{"formula": "scandium platinum gallium sulfide Sc3PtGa2S3", "sg": "P-62m", "xc": "ML-r2SCAN", "elastic anisotropy index Aᵁ": 0.255}
{"formula": "barium strontium calcium telluride BaSrCa2Te4", "sg": "P2/m", "xc": "ML-r2SCAN+rVV10 shifted to the HSE06 gap", "ideal solar cell efficiency η (thickness L = 0.5 μm, direct absorption) [%]": 4.4}
{"formula": "Ti-Ag compound Ti3Ag", "sg": "Pm-3n", "xc": "ML-r2SCAN", "visible light transmission (VLT) through a 10 nm film [%]": 26.6}
{"formula": "Pd-Ga compound PdGa2", "sg": "Cmcm", "xc": "ML-r2SCAN", "interband imaginary permittivity ε″ at 1.5 eV": 26.9}